Formula	Theory	Remark	ω_max(Γ) [cm-1]
cryolite-type sodium hexafluoronickelate(III)	ML-r2SCAN+U	without LO-TO splitting	552